Provenance: each value below was estimated by a machine-learned model emulating the named method, and none was calculated or measured. Some random noise has been added.

The predicted segregation energy (minimum dopant energy over interface sites minus its energy within the semiconductor) for In occupying one Ge site at the interface that Ge(001) forms with GdSi2 (remark: an idealized interface), using ML-estimated r2SCAN, is -1.1 eV.
Method: ML-estimated r2SCAN; property: best-site segregation energy (interface minus semiconductor interior); structure: a substitutional As atom at the interface that Ge(001) forms with Mo (remark: an idealized interface); value: -1.2 eV.
Entry for the PtTe2/Si(110) interface with one Sn atom in place of a host Si atom (remark: an idealized interface): ML-estimated r2SCAN segregation energy (minimum dopant energy over interface sites minus its energy within the semiconductor) = -0.8 eV.
In this work, the best-site segregation energy for interstitial S at the interface between TiCu2Al and Si(111) (remark: an idealized interface) at the ML-estimated r2SCAN level is -2.06 eV.
Estimated solute segregation energy (energy with the dopant at its preferred interface site less that with it in the semiconductor) for interstitial Nb at the Si(001) face beneath a layer of Ta2Co (remark: an idealized interface) (ML-estimated r2SCAN): -2.1 eV.
